Properties predicted by machine learning for known or invented materials.

When Li₂TiV₂Ge₄O₁₄ [P-31m] is calculated with ML-HSE06 hybrid DFT, the electronic permittivity is 3.58.

When R-3m NaYS2(10-14) on P63/mmc SrCuAs(0001), fit 2 is calculated with ML-r²SCAN+rVV10 with HSE06 band edges, the valence offset (film less substrate) is -3.33 eV.

We ran ML-r²SCAN+rVV10 with HSE06 band edges on RuAl(110) on Hf-ended SrHfO3(101) (orthorhombic perovskite structure) and found that its electron barrier is 2.67 eV.

We ran ML-r²SCAN+U on Mn₂Be₅F₁₄ [Cm] (remark: without LO-TO splitting) and found that its top optical phonon is 1000 cm-1.